Task: estimate the ML-r2SCAN result for RuW on amorphous Al2O3 (remark: a learned potential made the glass; this method failed a lab check).
Answer: effective work function 4.25 eV